# Predictions of a model fitted to DFT

According to ML-DFT (r2SCAN), a HfB2/InAlP2(001) stack has an energy per unit interface area of 1.52 J/m^2. At the ML-r2SCAN+rVV10 level, amorphous Hf52Al25Si23 oxide (remark: a learned potential made the glass) shows a formation energy relative to the pure elements of -3.41 eV atom⁻¹. According to ML-DFT (r2SCAN), ZnPdO3 in R-3c has a compression modulus of 211 GPa. According to ML-RPBE, the (021) surface of IrThO in Cmcm has an O adsorption energy (RPBE) of -1.12 eV.